Estimates, from a fitted model

# ML-estimated static permittivity; ML-estimated mean atomic volume [Å^3]; ML-estimated band gap [electron volts]; ML-estimated compression modulus [GPa]
ZrTa₂CuO₈ is 30 11.44 2.24 173
Ba₃MgO₄ is 21 18.61 4.45 80
Ca₂Bi₂O₂Se₃ is 57 22.9 1.13 48.3
Mn₀.₅₉Zn₀.₄₁O is 16 11.00 3.38 151
Ca4NdB3S10 is 11 21.5 3.13 49.4
Rb₂YAgPd₃S₆ is 12 22.6 1.49 45.7
ZrSiS4 is 11 21.9 2.75 44.7
CuGe₂(BiO₄)₂ is 14 13.96 2.64 68